Estimated by a model fitted to DFT

## trigonal BaMg<sub>2</sub>Bi<sub>2</sub>(0001) with a hexagonal YB<sub>2</sub>(10-10) overlayer
ML-estimated r2SCAN+rVV10 results
remark: this method failed a lab check: work of separation
work of separation: 2.08 J/m²